Calculated results with some random noise added

approximate HSE06 predicts that the complex formed by Sb at the Sn position and a vacancy on the Sn sublattice in rutile tin dioxide (remark: Sb_Sn–v_Sn(+1) can rearrange into a lower defect; the host may rearrange around Sb_Sn–v_Sn(+1); the host may rearrange around Sb_Sn–v_Sn(0); Sb_Sn–v_Sn can rearrange into a lower defect) has a trap depth E_c − E_t (+/0) of 1.6 eV. approximate HSE06 gives N on O's site next to Y on Hf's site in HfZrO4 in Pc (an ordered alloy) (remark: N_O–Y_Hf(+1) is lower with its parts further apart) a trap depth E_c − E_t (+/0) of 3.36 eV. approximate HSE06 gives the complex formed by F at the C position and a vacancy on the C sublattice in 4H-silicon carbide a trap depth E_c − E_t (3+/2+) of 1.86 eV. approximate HSE06 gives the complex formed by Cu at the Ga position and Zn at the Ga position in gallium arsenide a trap depth E_c − E_t (-/2-) of 0.73 eV. approximate HSE06 gives the complex formed by C at the B position and O at the N position in hexagonal boron nitride a trap depth E_c − E_t (2+/+) of 3.97 eV. approximate HSE06 gives the complex formed by a substitutional Au dopant and C at an interstitial site in silicon (remark: Au_Si–C_i(-1) can rearrange into a lower defect; Au_Si–C_i can rearrange into a lower defect) a trap depth E_c − E_t (-/2-) of 0.51 eV. approximate HSE06 predicts that the complex formed by Lu at the Hf position and Mg at the Hf position in monoclinic hafnium oxide in P21/c (remark: the host may rearrange around Lu_Hf–Mg_Hf(-1)) has a trap depth E_c − E_t (-/3-) of 4.03 eV. approximate HSE06 gives the complex formed by Cl at the S position and F at the S position in molybdenite (molybdenum disulfide) in P63/mmc a trap depth E_c − E_t (0/-) of -0.13 eV. approximate HSE06 predicts that the complex formed by C at the Si position and a vacancy on the Ge sublattice in zinc blende Si0.5Ge0.5 in F-43m (chemically ordered alloy) (remark: C_Si–v_Ge(-1) can rearrange into a lower defect; C_Si–v_Ge(-2) can rearrange into a lower defect) has a trap depth E_c − E_t (-/2-) of 0.06 eV. approximate HSE06 gives F on N's site next to a vacancy of Ga in wurtzite GaN in P63mc a trap depth E_c − E_t (2+/+) of 2.46 eV. approximate HSE06 gives the complex formed by Al at the Zn position and a vacancy on the Se sublattice in zinc selenide a trap depth E_c − E_t (3+/+) of 1.78 eV. approximate HSE06 gives the complex formed by Mg at the Si position and O at the N position in β-silicon nitride (remark: the host may rearrange around Mg_Si–O_N(-3)) a trap depth E_c − E_t (-/3-) of 0.25 eV. approximate HSE06 predicts that the complex formed by Si at the Al position and a vacancy on the O sublattice in α-alumina (remark: Si_Al–v_O can rearrange into a lower defect) has a trap depth E_c − E_t (-/2-) of 1.57 eV. approximate HSE06 gives the complex formed by B at the Si position and H at an interstitial site in hafnon (hafnium silicate) a trap depth E_c − E_t (+/0) of 6.63 eV.